Surrogate-model predictions for possibly hypothetical materials

ML-r2SCAN meta-GGA run on C25H35NO4 in P1, N and H on each other's sites, charge: 0 finished: energy to exchange two nearby atoms = 0.26 eV
ML-r²SCAN with HSE06 band edges run on orthorhombic Zn2SiO4 in #62, Si on the Zn site (Si_Zn), under the most favorable growth conditions for the defect (remark: further charges may be stable) finished: formation energy with Fermi level in mid gap = 0.30 eV
ML-r2SCAN meta-GGA run on orthorhombic Li4GeSiO6 in #31, (120)-oriented surface finished: ionization energy = 6.03 eV
ML-r2SCAN meta-GGA run on Mn3CaCrMo3B8P16 in R3m, temperature: 300 finished: mean lattice thermal conductivity with one isotope of each element at 300 K by the Boltzmann equation in r2SCAN = 22.2 W/(m K)